ML estimates (not calculations).

| Formula | Space group | Method | Static dielectric constant |
|---|---|---|---|
| Ge3Na2O8Zn | P21, no. 4 | ML-HSE06 | 6.9 |
| NiO4SiSr | Pn-3m, no. 224 | ML-r2SCAN | 11.3 |